Properties predicted by machine learning for real and hypothetical materials (not calculations).

With ML-DFT (r2SCAN), we obtain for a neutral Sc vacancy in ScB2 [P6/mmm] (Sc-rich) a ΔE_f of 5.37 eV.

Calculations on a neutral Sr vacancy (V_{Sr}) in Sr7Nb6S21 [R-3] (Sr-rich) with ML-DFT (r2SCAN) yield a ΔE_f of 5.39 eV.

Calculations on a neutral vanadium vacancy (Vac_{V}) in LiAg2VO4 [P2/c] (V-rich) with ML-DFT (r2SCAN) yield a ΔE_f of 11.55 eV.

Calculations on a neutral Ni vacancy (V_{Ni}) in Ir6Sn5Ni2 [P-62m] (Ni-rich) with ML-DFT (r2SCAN) yield a ΔE_f of 0.56 eV.

Calculations on a neutral Pa vacancy (Vac_{Pa}) in Ac2Pa2V2Fe4O21 [P6_3mc] (Pa-rich) with ML-r²SCAN+U yield a ΔE_f of 13.66 eV.

With ML-DFT (r2SCAN), we obtain for a neutral O vacancy in Li2SiWO6 [R3] (O-rich) a ΔE_f of 5.48 eV.

Calculations on a neutral Fr vacancy (V_{Fr}) in Fr2Se2 [Immm] (Fr-rich) with ML-r²SCAN+rVV10 yield a ΔE_f of 3.08 eV.

With ML-DFT (r2SCAN), we obtain for a neutral N vacancy (V_{N}) in Mg2Ge5N8 [P2_1/m] (N-rich) a ΔE_f of 2.06 eV.